Machine-learning estimates, not calculations

Task: estimate the ML-estimated r2SCAN+rVV10 result for Ir(111) with a Li(111) overlayer.
Answer: work of separation W_sep 3.26 J m⁻²